Surrogate-model predictions

| Compound | Theory | Work of separation [J m⁻²] |
|---|---|---|
| Pm-3m ScRh3(111) on Pm-3m VIr3(111) | ML-predicted r2SCAN+rVV10 | 5.6 |